None of the values below was calculated or measured; each is a machine-learned estimate of what the named method would yield. Some random noise has been added.

For a nearest-neighbor Ag$_\text{i}$–B$_\text{i}$ pair in zinc-blende SiGe (No. 216, an ordered alloy), we find the ML-predicted HSE06 binding energy (positive if they attract) (between neutral defects) to be 1.4 eV.
The short answer is that the ML-predicted r2SCAN minimum segregation energy (interface minus semiconductor interior, at the most favourable site) for substitutional antimony on the Si site at the interface of Ca5Ge3 (relaxed from COD 1525750) on Si(100) (remark: an idealized interface) is -1.75 eV.
The Eb for neutral pair from neutral constituents (energy released on pairing) for Cu on Si's site next to Ga on Si's site in HfSiO4 (I41/amd), according to ML-predicted HSE06, is about 0.5 eV.
For a system consisting of the Pd–Ag complex (Pd_Ge–Ag_Ge) in zinc-blende SiGe (compositionally ordered alloy), the ML-predicted HSE06 complex binding energy for neutral pair from neutral constituents (energy cost of separating the pair) is about 0.1 eV.
The ML-predicted HSE06 result for the interstitial trapping energy (energy before capture minus energy after, neutral charge states throughout) of interstitial tungsten held at the dopant-decorated vacancy Ge4V in Si-I is 2.8 eV.
The predicted binding energy of the added interstitial for Si-I containing the chlorine interstitial attached to a vacancy with one Sb on neighbouring lattice sites (remark: all defects neutral), using ML-predicted HSE06, is 3.7 eV.
This section concerns the N_Si substitutional defect at the interface of NiGe (MnP type) on Si(111) (remark: an idealized interface), whose bulk-to-interface transfer energy (dopant energy at the best interface site minus that in the semiconductor) in ML-predicted r2SCAN is -1.86 eV.
As for an extra aluminum atom between lattice sites trapped by the vacancy-dopant cluster S3V in diamond-cubic germanium (Fd-3m, cubic), the incremental binding energy (separate cluster and interstitial minus the combined complex, all neutral) with ML-predicted HSE06 comes out at 3.4 eV.
In ML-predicted r2SCAN, the interfacial dopant segregation energy associated with substitutional indium at the plane of contact between Cu and Ge(100) (remark: an idealized interface) is -0.57 eV.
The ML-predicted HSE06 prediction for the sequential binding energy (energy with which the preformed neutral cluster holds one further neutral interstitial) of one chlorine atom in an interstitial position added to a single As4V defect in diamond cubic Si (Fd-3m, cubic) is about 1.1 eV.
For the pairing energy (neutral pair from neutral constituents, energy cost of separating the pair) of Br on O's site next to Zn on Zr's site in ZrSiO4 (I41/amd), ML-predicted HSE06 yields 6.5 eV.
ML-predicted r2SCAN predicts the interfacial work of separation (both surfaces relaxed, impurity retained by the one that binds it more strongly) for Ni(001) on HfO2(001) (baddeleyite type) with 7.6 atoms/nm² of oxygen trapped beneath the film (remark: not checked against measurements) to be about 1.1 J m-2.
For a layer of V(110) on a substrate of Zr-terminated 211 MAX-structured Zr2SnC(0001) with 2.0e14 atoms/cm² of nitrogen sandwiched between them (remark: not checked against measurements), the relaxed separation work (lower of the values for leaving the impurity on the film or on the substrate) at the ML-predicted r2SCAN level of theory is about 3.91 J m-2.
Modelling the Te–Sb complex (Te_Si–Sb_Si) in diamond cubic Si (Fd-3m) with ML-predicted HSE06, one finds that the pair binding energy (neutral defects, positive means attraction) is 0.4 eV.
The ML-predicted r2SCAN prediction for the film-substrate work of separation (including relaxation, with the impurity remaining on the surface where it is more stable) of Ni(001) on TiO2-terminated cubic perovskite-structured BaTiO3(001) with 2.5e14 boron atoms per square centimetre where the two meet (remark: not checked against measurements) is about 1.89 J m-2.
The ML-predicted r2SCAN value of the segregation energy (dopant energy at the best interface site minus that inside the semiconductor) for a substitutional nitrogen atom at the Pb/SiGe(110) interface (remark: an idealized interface) is -1.5 eV.
ML-predicted HSE06 puts the E$_{bind}$ (> 0 is attractive) for neutral pair from neutral constituents for Nb on Ge's site next to interstitial Ru in zinc-blende SiGe (F-43m, an ordered alloy) at 1.6 eV.
For the complex formed when the Cr_i defect joins the vacancy-centred Sb4V cluster in diamond-cubic Ge (Fd-3m), ML-predicted HSE06 gives the trapping energy (energy released when the neutral cluster binds one more neutral interstitial) as 1.2 eV.
